Learned estimates of DFT results for real and hypothetical materials (not first-principles results).

Compound, Symmetry, Method, Remark, Result
amorphous 49.5HfO2–26.9TiO2–16.1ZnO–7.5La2O3 (mol%), -, ML-r2SCAN+rVV10, a learned potential made the glass, Young's modulus 122 GPa
cesium zinc indium oxide Cs5ZnInO5, P312, ML-HSE06, -, predicted band gap 3.0 eV
Er on BAs(110), -, ML-r²SCAN, -, interface energy -2.6 J/m²
magnesium nickel fluoride MgNiF6, R-3m, ML-r2SCAN+U, -, hole mass 5 m_e